Machine-learning estimates, not calculations

Q: What does ML-predicted r2SCAN+rVV10 give for a copper(100) (Fm-3m)/Zr5Al3C(10-10) (P63/mcm) junction?
A: The work of separation is 3.33 J m⁻².

Task: estimate the ML-predicted r2SCAN+rVV10 result for a chromia(0001) (R-3c)/boron(10-11) (R-3m) junction.
Answer: work of separation 3.75 J m⁻²

Q: What does ML-predicted r2SCAN+rVV10 give for a titanium diboride (10-12) (P6/mmm)/ErMg(111) (Pm-3m) junction?
A: The work of separation is 3.49 J m⁻².

Task: estimate the ML-predicted r2SCAN+rVV10 result for a strontium nitride iodide (10-14) (R-3m)/SrMg2As2(10-11) (P-3m1) junction.
Answer: work of separation 0.85 J m⁻²

Q: What does ML-predicted r2SCAN+rVV10 give for a cobalt(100) (Fm-3m)/gallium nitride (10-10) (P63mc) junction (remark: this method failed a lab check: work of separation)?
A: The work of separation is 2.39 J m⁻².

Q: What does ML-predicted r2SCAN+rVV10 give for a tantalum trisulfide (10-1) (P21/m)/CaZnF4(101) (I41/a) junction (remark: this method failed a lab check: work of separation)?
A: The work of separation is 0.34 J m⁻².

Task: estimate the ML-predicted r2SCAN+rVV10 result for palladium(001) bonded to spinel-structured zinc aluminate (001) (remark: this method failed a lab check: a work of adhesion's change between two substrates).
Answer: work of separation 1.2 J m⁻²

Task: estimate the ML-predicted r2SCAN+rVV10 result for a zirconium digermanide (010) (Cmcm)/aluminum phosphide (110) (F-43m) junction (remark: this method failed a lab check: work of separation).
Answer: work of separation 1.78 J m⁻²

Q: What does ML-predicted r2SCAN+rVV10 give for a calcium(111) (Fm-3m)/calcium molybdate (101) (I41/a) junction (remark: this method failed a lab check: work of separation)?
A: The work of separation is 1.4 J m⁻².

Q: What does ML-predicted r2SCAN+rVV10 give for a hafnium ditelluride (0001) (P-3m1)/niobium phosphide (101) (I41md) junction?
A: The work of separation is 0.56 J m⁻².

Task: estimate the ML-predicted r2SCAN+rVV10 result for a Hf2Ge(211) (I4/mcm)/titanium silicon carbide (0001) (P63/mmc) junction.
Answer: work of separation 3.88 J m⁻²

Q: What does ML-predicted r2SCAN+rVV10 give for Fd-3m TiW(100) [bcc (100)] on I-4 Ni3P(110)?
A: The work of separation is 3.93 J m⁻².

Q: What does ML-predicted r2SCAN+rVV10 give for a neodymium monoselenide (100) (Fm-3m)/TiW(100) (Fd-3m) [bcc (100)] junction?
A: The work of separation is 1.93 J m⁻².

Q: What does ML-predicted r2SCAN+rVV10 give for an AuZn(100) (Pm-3m)/tungsten(111) (Im-3m) junction?
A: The work of separation is 3.77 J m⁻².

Q: What does ML-predicted r2SCAN+rVV10 give for a scandium trialuminide (110) (Pm-3m)/cobalt(10-11) (P63/mmc) junction?
A: The work of separation is 3.53 J m⁻².

Q: What does ML-predicted r2SCAN+rVV10 give for F-43m ScPtSb(110) on I-42d CuAlS2(110)?
A: The work of separation is 1 J m⁻².

Task: estimate the ML-predicted r2SCAN+rVV10 result for ruthenium aluminide (110) bonded to δ-MoN-structured molybdenum mononitride (0001) (remark: this method has passed no lab check, and failed one on pairs that react).
Answer: work of separation 3.49 J m⁻²

Q: What does ML-predicted r2SCAN+rVV10 give for a lithium nitride (10-10) (P6/mmm)/carbon(110) (Fd-3m) junction?
A: The work of separation is 0.98 J m⁻².

Task: estimate the ML-predicted r2SCAN+rVV10 result for Fm-3m AgBr(100) on F-43m InP(100).
Answer: work of separation 1.06 J m⁻²

Task: estimate the ML-predicted r2SCAN+rVV10 result for a tungsten(110) (Pm-3n)/tantalum nitride (10-11) (P-62m) junction.
Answer: work of separation 4.44 J m⁻²

Task: estimate the ML-predicted r2SCAN+rVV10 result for a thallium(10-10) (P63/mmc)/Co2AlSi2(01-11) (P-3m1) junction.
Answer: work of separation 1.27 J m⁻²

Q: What does ML-predicted r2SCAN+rVV10 give for tantalum(110) bonded to Si-terminated A15-structured trimolybdenum silicide (110) (remark: this method has passed no lab check, and failed one on pairs that react)?
A: The work of separation is 4.31 J m⁻².

Task: estimate the ML-predicted r2SCAN+rVV10 result for a niobium-tin(110) (Pm-3n)/calcium(111) (Fm-3m) junction.
Answer: work of separation 2.01 J m⁻²

Task: estimate the ML-predicted r2SCAN+rVV10 result for a Pt3Ge2(001) (Pnma)/K2PtS2(011) (Immm) junction (remark: this method failed a lab check: work of separation).
Answer: work of separation 0.62 J m⁻²